Estimated by a model fitted to DFT

We ran ML-estimated HSE06 on the nearest-neighbour pair of substitutional B on the Hf site and the Al_Hf substitutional defect in monoclinic HfO2 (P21/c) and found that its binding energy for all-neutral constituents is 1.5 eV.